Estimates, from a fitted model

For each compound: ML-estimated energy gap [electronvolts]; ML-estimated melting temperature [K]
ZrHg3H3S2Cl9 = 3.40, 486
In0.2Ga0.6As0.4P0.8 = 1.37, 1117
NiMoS4 = 0.78, 1139
Nd10S14O = 2.68, 1886
AgSbSe2O7 = 3.39, 894
Fm-3m Mg2Ge0.04Si0.96 = 0.81, 1346
Ag5FH4O = 2.42, 653
Cs2BaAs2O7 = 4.93, 1222